Estimates for ideal, clean interfaces

{"compound": "Ti5Si3(10-10) [P63/mcm]/YPt2(100) [Fd-3m] interface", "method": "ML-r2SCAN+rVV10", "work of separation [J/m²]": 3.6}
{"compound": "TiRe(110) [Pm-3m]/Cu3Sn(021) [Pmmn] interface", "method": "ML-r2SCAN+rVV10", "work of separation [J/m²]": 3.5}
{"compound": "F-43m InP(111)B on P-3m1 CaCd2Sb2(0001)", "method": "ML-r2SCAN+rVV10", "work of separation [J/m²]": 1.1}
{"compound": "Fd-3m YPt2(110) on Pm-3m PrHg(110)", "method": "ML-r2SCAN+rVV10", "work of separation [J/m²]": 2.8}